Task: estimate the ML-r2SCAN+rVV10 with HSE06 band edges result for ZrO2 (100) (P4_2/nmc) on CaMg2Bi2 (0001) (P-3m1).
Answer: valence band discontinuity ΔE_v (positive if higher in ZrO2) -5.0 eV

Q: What does ML-r2SCAN+rVV10 with HSE06 band edges give for a sulfur vacancy in tetragonal Pd1 Rb1 S4 V1 (I4/mcm) (in the growth environment that most promotes this defect) (remark: further charges may be stable)?
A: The midgap formation energy is 1.7 eV.